Learned estimates of DFT results for known or invented materials (not first-principles results).

MnSi–N-terminated diamond(100) interface; ML-r2SCAN with HSE06 band edges (remark: this method failed a lab check); Φ$_{Bn}$: 3.10 eV
W$_5$Si$_3$–Si(100) interface; ML-r2SCAN with HSE06 band edges (remark: this method failed a lab check); Φ$_{Bn}$: 0.59 eV
Be$_2$Fe–Si(100) interface, with Te segregated at the interface; ML-r2SCAN with HSE06 band edges (remark: this method failed a lab check); Φ$_{Bn}$: 0.36 eV
Ni2Ga3 on InGaAs2(001); ML-r2SCAN with HSE06 band edges (remark: this method failed a lab check); Φ$_{Bn}$: -0.02 eV